BaLaAs3 (#65) by ML-r2SCAN+rVV10 → Im ε_inter at ħω = 2 eV 8.5